Estimates for ideal, clean interfaces

ML-r²SCAN+rVV10 predicts that Fd-3m TiW(100) [bcc (100)] on Fd-3m YPt2(110) has an ideal work of separation of 4.2 J/m2.
ML-r²SCAN+rVV10 predicts that Pm-3m TbHg(110) on Ibam Ti6Ge5(110) has an ideal work of separation of 2.5 J/m2.